## YIrInGa4 [P4/mmm]
ML-r2SCAN results
mean sound speed: 2.7 km/s

## Mg4Mn3IrSi4 [P-4m2]
ML-r2SCAN results
mean sound speed: 3.8 km/s

## CaIrPdAl5 [Imm2]
ML-r2SCAN results
mean sound speed: 3.0 km/s

## YMnTiSi2 [I-4m2]
ML-r2SCAN results
mean sound speed: 4.2 km/s

## Rb2MgCdF6 [P4/mmm]
ML-r2SCAN results
mean sound speed: 3.1 km/s

## Ti2Zr2Al [P4/mbm]
ML-r2SCAN results
mean sound speed: 3.5 km/s

## MgCo2B6 [Immm]
ML-r2SCAN results
mean sound speed: 5.9 km/s

## double perovskite Sr2CaTeO6
ML-r2SCAN results
mean sound speed: 3.9 km/s

## Sc4Ti2In3Ni12Ir3 [Amm2]
ML-r2SCAN results
mean sound speed: 3.0 km/s

## As2NiSe6 [C2/m]
ML-r2SCAN+rVV10 results
mean sound speed: 1.9 km/s

## ScRuTe [F-43m]
ML-r2SCAN results
mean sound speed: 2.8 km/s

## CsNa2SbO3 [Pmmn]
ML-r2SCAN results
mean sound speed: 2.3 km/s

## Ta8Nb3AlZnW3 [Pmmm]
ML-r2SCAN results
mean sound speed: 2.5 km/s

## Y2GaSb [Amm2]
ML-r2SCAN results
mean sound speed: 3.1 km/s

## Mo8Nb3 [C2/m]
ML-r2SCAN results
mean sound speed: 3.7 km/s

## Sr3VGe2MoO10 [P-3m1]
ML-r2SCAN+U results
mean sound speed: 4.4 km/s